Estimates, from a fitted model

For each compound: ML-estimated band gap [electronvolts]; ML-estimated thermal conductivity [W/(cm K)]; ML-estimated melting temperature T_m [K]; ML-estimated formation enthalpy [eV/atom]
orthorhombic SrAsClO₂ (P2₁2₁2₁, #19): 4.09 0.0150 1000 -2.3
Sc0.7Al0.3N: 2.27 0.090 2500 -2.0
orthorhombic BaZrS₀.₂Se₂.₈ (Pnma, #62): 1.26 0.0080 1600 -1.9
Rh₆In₃₂S₂₁: 1.31 0.0298 1100 -0.57
KZn3.97Cd0.03P3 (R-3m): 1.46 0.0239 1300 -0.42
RbTbS₂O₈: 7.36 0.0185 1200 -2.4
Ba₀.₃Sr₂Zn₀.₇Se₃: 2.80 0.0103 1600 -1.9
Al₀.₇In₀.₃Sb: 1.39 0.077 1000 -0.22
MgB₁.₅C₀.₅: 2.05 0.211 2100 -0.31
Ta₂Tl₃S₁₁: 1.60 0.0083 970 -0.61
Ga₃Ag₃Sn₂Se₈: 1.45 0.0052 970 -0.46
Mn₂NCl: 2.76 0.058 1400 -0.9
GdSeI: 2.96 0.0137 1500 -1.9
Cs₂HfAg₂S₄: 2.93 0.0057 1300 -1.2
GaTa0.92Ru0.08O4 (P42/mnm): 3.35 0.052 1800 -2.6
Nb2Se2O7: 3.14 0.0221 1100 -1.9